Surrogate-model predictions

With estimated r²SCAN+rVV10, we obtain for the orthorhombic ScGe2(010)/monoclinic Cu6Sn5(001) interface a work of separation of 2.03 J m⁻².
With estimated r²SCAN+rVV10, we obtain for the orthorhombic ZrGe2(021)/rhombohedral BiI3(01-12) interface (remark: this method failed a lab check: work of separation) a work of separation of 0.5 J m⁻².
With estimated r²SCAN+rVV10, we obtain for I4/mcm Mo2B(211) on P63/mmc Tc(0001) a work of separation of 5.27 J m⁻².
Calculations on Ce(111) deposited on TaC(110) (rock salt structure) with estimated r²SCAN+rVV10 (remark: this method has passed no lab check, and failed one on pairs that react) yield a work of separation of 4.55 J m⁻².
Calculations on the cubic Ir(110)/cubic Rb2S(110) interface with estimated r²SCAN+rVV10 (remark: this method failed a lab check: work of separation) yield a work of separation of 1.63 J m⁻².
Calculations on the monoclinic Co2Al9(011)/hexagonal Hf(10-11) interface with estimated r²SCAN+rVV10 yield a work of separation of 3.72 J m⁻².
With estimated r²SCAN+rVV10, we obtain for Pm-3n Nb3Sn(111) on P63/mmc Be(10-10) a work of separation of 3.78 J m⁻².
Calculations on the orthorhombic PtGe(011)/hexagonal Hf(10-11) interface with estimated r²SCAN+rVV10 yield a work of separation of 3.66 J m⁻².
With estimated r²SCAN+rVV10, we obtain for the tetragonal Ta3B2(100)/tetragonal LaCuOS(001) interface (remark: this method failed a lab check: work of separation) a work of separation of 3.4 J m⁻².
Calculations on the hexagonal WC(11-20)/hexagonal Ru(10-11) interface with estimated r²SCAN+rVV10 yield a work of separation of 6.21 J m⁻².
With estimated r²SCAN+rVV10, we obtain for the cubic PtP2(100)/monoclinic Al2O3(100) interface a work of separation of 0.4 J m⁻².
With estimated r²SCAN+rVV10, we obtain for the hexagonal MgB2(10-11)/trigonal SnS2(0001) interface (remark: this method failed a lab check: work of separation) a work of separation of 1.44 J m⁻².
With estimated r²SCAN+rVV10, we obtain for the cubic TiRu(111)/cubic LaPt2(111) interface a work of separation of 3.37 J m⁻².
Calculations on the cubic LaZn(110)/cubic InSb(110) interface with estimated r²SCAN+rVV10 (remark: this method failed a lab check: work of separation) yield a work of separation of 1.49 J m⁻².
Calculations on the cubic CoAl(110)/cubic ScSb(100) interface with estimated r²SCAN+rVV10 yield a work of separation of 2.1 J m⁻².
With estimated r²SCAN+rVV10, we obtain for the rhombohedral Pt3Te4(0001)/tetragonal WSi2(110) interface a work of separation of 1.33 J m⁻².